According to ML-r2SCAN+rVV10, Fm-3m La(100) on Pm-3m Ca3SnO(100), fit 2 has an interface dipole of 0.86 eV. At the ML-r2SCAN+rVV10 level, P63/mmc InSe(0001) on Pn-3m Cu2O(111) shows an interface dipole of -0.41 eV. At the ML-r2SCAN+rVV10 level, monoclinic NdSe2(100) covered by cubic FeCo(110) shows an interface dipole of 0.28 eV. According to ML-r2SCAN+rVV10, P63/mmc C(0001) on Pm-3m BaZrO3(100) has an interface dipole of -0.35 eV. At the ML-r2SCAN+rVV10 level, cubic ZnTe(110) covered by rhombohedral CuAlO2(01-12) shows an interface dipole of -0.23 eV. According to ML-r2SCAN+rVV10, tetragonal AlGaAs2(112) [zincblende (110)] covered by orthorhombic Hf3AlN(001) has an interface dipole of -0.62 eV. At the ML-r2SCAN+rVV10 level, cubic TiPtGe(110) covered by orthorhombic TiSi(110) shows an interface dipole of -0.14 eV. At the ML-r2SCAN+rVV10 level, cubic GeTe(110) covered by cubic SrF2(110) shows an interface dipole of -0.87 eV. According to ML-r2SCAN+rVV10, rhombohedral Ba2NF(10-14) covered by tetragonal ThOSe(001) has an interface dipole of 2.40 eV. According to ML-r2SCAN+rVV10, trigonal SrMg2Sb2(0001) covered by hexagonal Sr3GaN3(0001) has an interface dipole of -1.39 eV. According to ML-r2SCAN+rVV10, cubic MgSe(100) covered by cubic ScAl3(100) has an interface dipole of 0.70 eV. According to ML-r2SCAN+rVV10, cubic BAs(110) covered by tetragonal SrHBr(001) has an interface dipole of 0.05 eV. According to ML-r2SCAN+rVV10, tetragonal BaTiO3(100) covered by rhombohedral Pt3Te4(0001) has an interface dipole of -0.33 eV. At the ML-r2SCAN+rVV10 level, tetragonal TeO2(100) covered by full-Heusler Co2FeAl(100) shows an interface dipole of -0.14 eV. According to ML-r2SCAN+rVV10, hexagonal BaAgP(10-12) covered by hexagonal WS2(0001) has an interface dipole of 1.26 eV. At the ML-r2SCAN+rVV10 level, Pnma SnS(100) on Pn-3m SiC2N4(111) shows an interface dipole of -0.31 eV.